{"compound": "amorphous Zr–Y–Hf–O (22.4 at.% Zr, 6.9 at.% Y, 5.2 at.% Hf and 65.5 at.% O)", "method": "ML-r2SCAN", "remark": "a learned potential made the glass", "static dielectric constant": 22}
{"compound": "P4/nmm WO3(001) on Pm-3m RuAl(100), fit 2", "method": "ML-r2SCAN+rVV10", "remark": "this method failed a lab check", "work of separation [J/m²]": 2.1}
{"compound": "CaGa9VO15(FeO3)", "space_group": "P63/m", "method": "ML-HSE06", "estimated band gap [eV]": 2.4}
{"compound": "K3Hf4FeAu6CO12", "space_group": "Fm-3m", "method": "ML-r2SCAN", "electronic permittivity by r2SCAN": 6.4}
{"compound": "Sc2AuAgGa4", "space_group": "Amm2", "method": "ML-r2SCAN", "plasma frequency [eV]": 3.3}
{"compound": "Sr4AlGe6AsPd6", "space_group": "P-6m2", "method": "ML-r2SCAN", "remark": "without LO-TO splitting", "highest zone-center phonon frequency [cm-1]": 262}
{"compound": "BTeO4Br", "space_group": "P-1", "system": "O vacancy", "method": "ML-r2SCAN with HSE06 band edges", "remark": "further charges may be stable", "transition level above valence band (0/-1) [eV]": 2.6}
{"compound": "Cs2NaGdH2F4", "space_group": "P-3m1", "method": "ML-r2SCAN", "mean electron effective mass [m_e]": 10}
{"compound": "Tm4Ti7FeGe8", "space_group": "P3m1", "method": "ML-r2SCAN+rVV10", "formation energy [eV/atom]": -0.8}
{"compound": "HoBiS3", "space_group": "R3c", "system": "S on Ho's site", "method": "ML-HSE06", "remark": "further charges may be stable; 4f levels left out", "transition level above valence band (+1/0) [eV]": 0.7}
{"compound": "Au(111)/RhSi(001)", "method": "ML-r2SCAN+rVV10", "remark": "this method failed a lab check", "work of separation [J/m²]": 2.3}
{"compound": "amorphous SiAsSbTe (atomic ratio Si:As:Sb:Te = 12:22:21:45)", "method": "ML-r2SCAN+D3", "remark": "a learned potential made the glass", "formation energy [eV/atom]": 0.0}
{"compound": "CoSi3P3", "space_group": "Cm", "system": "C substitutional on Si", "method": "ML-HSE06", "remark": "further charges may be stable", "transition level above valence band (0/-1) [eV]": 1.4}
{"compound": "TlIn3Te4", "space_group": "I422", "method": "ML-HSE06", "estimated band gap [eV]": 0.5}
{"compound": "CdSnAsP", "space_group": "I212121", "system": "temperature: 300", "method": "ML-r2SCAN", "mean lattice thermal conductivity with one isotope of each element at 300 K by the Boltzmann equation in r2SCAN [W/(m K)]": 11}
{"compound": "amorphous Hf–Na–Zr–Ga–O (20.7 at.% Hf, 10.2 at.% Na, 4.3 at.% Zr, 3.9 at.% Ga and 60.9 at.% O)", "method": "ML-r2SCAN+rVV10", "remark": "a learned potential made the glass", "formation energy [eV/atom]": -3.3}
{"compound": "amorphous AsTe (atomic ratio As:Te = 33:67)", "method": "ML-r2SCAN+D3", "remark": "a learned potential made the glass", "formation energy [eV/atom]": 0.1}
{"compound": "Ca2ScS3", "space_group": "P-3m1", "method": "ML-r2SCAN", "plasma frequency [eV]": 3.1}
{"compound": "amorphous GaGeTeSe (atomic ratio Ga:Ge:Te:Se = 10:7:57:26)", "method": "ML-r2SCAN+rVV10", "remark": "a learned potential made the glass", "density [g/cm³]": 5.2}
{"compound": "interface between AuBe and ZrO2, interfacial oxygen 7 nm⁻²", "method": "ML-r2SCAN", "remark": "a learned potential made the glass; this method failed a lab check", "effective work function [eV]": 4.3}
{"compound": "C16H12K2O6", "space_group": "P21/c", "system": "F substitutional on O", "method": "ML-r2SCAN+rVV10 with HSE06 band edges", "remark": "further charges may be stable", "transition level above valence band (+1/0) [eV]": 2.7}
{"compound": "amorphous Hf–Y–O–N (19.7 at.% Hf, 18.2 at.% Y, 52.8 at.% O and 9.3 at.% N)", "method": "ML-r2SCAN+rVV10", "remark": "a learned potential made the glass", "formation energy [eV/atom]": -3.5}
{"compound": "Cd2CoIr3Ge4", "space_group": "R-3m", "method": "ML-HSE06", "estimated band gap [eV]": 0.0}
{"compound": "junction between β-(Al0.25Ga0.75)2O3 and β-Al0.5In0.5GaO3 (substrate: β-Al0.5In0.25Ga1.25O3(−201))", "method": "an ML model of a dielectric-dependent hybrid+SOC", "remark": "this method failed a lab check", "hole barrier from the first layer into the second [eV]": -0.4}